Estimates, from a fitted model

For each compound: ML-estimated volume per atom [Å^3]; ML-estimated polycrystalline shear modulus [gigapascals]; ML-estimated melting point [K]; ML-estimated incompressibility [GPa]
Li₂Ge₂S₅: 21.3, 16.9, 893, 28.7
Ce₈Ni₄Br₇: 27.1, 16.5, 1172, 34.5
Rb₂NaAsS₄: 28.7, 7.6, 874, 19.0
KSm2Br5: 32.3, 9.6, 967, 19.0
BaV₂CoO₇: 13.61, 32.2, 1402, 60
Ti4Ga6O13: 11.51, 62, 1656, 138
ReLi₆CN₃O₄: 10.41, 31.7, 1082, 54
DyW₂N₂: 13.00, 127, 2571, 238
BaTe₂O₇: 13.97, 42.4, 1342, 92
RbFeCO₃F: 13.93, 28.1, 1079, 60
RbScI3: 38.8, 7.4, 965, 14.6
MnSbTe6S16O6F30: 18.89, 6.6, 432, 13.2
K₂MgSBr₂O₄: 21.5, 11.9, 893, 23.6
SmAgGe: 21.2, 53, 1691, 89
orthorhombic B₂Ni₂Sb (F222, #22): 11.64, 59, 1298, 144
K2GeTe3: 36.9, 7.1, 830, 14.1
RbScAs2H2O8: 13.76, 26.3, 1127, 40.9
Pd₂₁In₆Sb₂: 16.07, 51, 1410, 143
PrFe₄Cd₃O₁₂: 11.30, 71, 1559, 179
Ba₃Cd₄B₃O₉F₅: 13.95, 31.3, 1471, 81
LaPS₄: 24.1, 18.9, 1345, 44.4
Fe₃Pb: 14.79, 42.0, 1323, 93
SmSb₂Pd: 23.6, 32.5, 1520, 83
Sr9Cl2O8F16: 15.25, 22.9, 1158, 58